{"formula": "triclinic IrOs11Si12", "sg": "P1", "xc": "ML-r²SCAN, quasi-harmonic to first order", "mean linear thermal expansion coefficient at 300 K from r2SCAN [ppm/°C]": 4.0}